Machine-learning estimates, not calculations

Calculations on the I4/m Nb5Te4 (110)/P4/mbm Mo3B2 (110) interface with estimated r²SCAN+rVV10 yield a W_sep of 2.3 J/m^2.